Approximate values from a learned model for materials that may not exist (not simulated directly).

We ran ML-r2SCAN on CsLi2TcO4 (I-42m) and found that its energy of formation is -1.86 eV/atom.
We ran ML-r2SCAN on Cu₂LaO₂S₂Sc (P1) and found that its energy of formation is -2.19 eV/atom.